Formula; Symmetry; Functional; Real permittivity ε′ at 633 nm
Au8RhAl2; No. 12; ML-DFT (r2SCAN); -11.0
FPt2Zn5; No. 71; ML-DFT (r2SCAN); -8.7
Ni4Al3Si4; No. 166; ML-DFT (r2SCAN); 3.7
La4InFe4Sn; No. 71; ML-DFT (r2SCAN); 1.1
ZrW2Ta; No. 216; ML-DFT (r2SCAN); -1.2
Mn3V9Ru2; No. 6; ML-DFT (r2SCAN); 4.8
Ac2SbS2; No. 139; ML-DFT (r2SCAN); 2.3
Ti6GaSb; No. 38; ML-DFT (r2SCAN); 1.6
Ag9Pd2Sb; No. 123; ML-DFT (r2SCAN); -12.0
FeTa2Zn3; No. 12; ML-DFT (r2SCAN); 1.6
TaAl4Fe7Ir7Ru3; No. 119; ML-DFT (r2SCAN); 9.8
Ca2Pd5Ga4; No. 69; ML-DFT (r2SCAN); -8.4
BaV2Sb2; P21/m; ML-DFT (r2SCAN); 8.7
CuSc2Te4; No. 12; ML-r2SCAN+rVV10; 7.9
Ba6SrPt5; No. 71; ML-DFT (r2SCAN); 4.0
Y3Ir4Co2; No. 12; ML-DFT (r2SCAN); -1.1